Estimated by a model fitted to DFT

Calculations on phosphorus substituting for oxygen next to rhenium replacing a silicon atom in Si2N2O [Cmc21] with estimated HSE06 yield a binding energy with pair and constituents neutral of 2.52 eV.

With ML-estimated HSE06, we obtain for Hf on Si's site next to interstitial C in 4H-SiC a neutral complex dissociation energy of 0.67 eV.

With ML-HSE06, we obtain for Sc at a site normally held by La directly beside the C_i defect in hexagonal La2O3 [P-3m1] a binding energy in the neutral charge state of 0.85 eV.

Calculations on O at an interstitial site and Lu at a site normally held by Ga side by side in beta-Ga2O3 with ML-HSE06 yield a pair binding energy at total charge -2 of 1.01 eV.

Calculations on a complex of Cd at a Si site and Lu on the Si site in β-Si3N4 with estimated HSE06 yield an energy lowering upon pairing, Cd_Si(-1) + Lu_Si(-1) → Cd_Si–Lu_Si(-2) of -0.19 eV.

With surrogate HSE06, we obtain for Hf occupying one Si site with S occupying one O site as its nearest neighbour in α-quartz SiO2 a binding energy of the pair in charge state -2 of 1.11 eV.

Calculations on a F_i interstitial beside sulfur on the oxygen site in HfO2 [Pca21] with surrogate HSE06 yield a fixed-charge binding energy for S_O(-2) + F_i(-1) → S_O–F_i(-3) of 0.52 eV.

Calculations on a complex of As on the O sublattice and Ca substituting for Al at nearest-neighbour separation in α-Al2O3 with surrogate HSE06 yield a stabilization energy of the pair in As_O(-1) + Ca_Al(-1) → As_O–Ca_Al(-2) of -0.41 eV.

Calculations on I interstitial in charge state -1 in MgO [Fm-3m] (rock-salt) with ML-r2SCAN yield a migration barrier of 1.68 eV.

Calculations on a N_Se substitution next to Sn in place of one Zn atom in zinc-blende ZnSe with surrogate HSE06 (remark: shallow levels aren't counted) yield a (+1/-1) level measured from the valence band maximum of 1.98 eV.

With surrogate HSE06, we obtain for the La_Zr-Sc_Hf complex in Hf0.5Zr0.5O2 in hafnia's polar orthorhombic form, with Hf and Zr in alternate (001) planes a complex binding energy with E_F at the conduction band's bottom of -0.1 eV.

With ML-r2SCAN, we obtain for Se_Si bound to a nearest-neighbour Si vacancy in NiSi2 [Fm-3m] (fluorite-type) a migration barrier of 1.64 eV.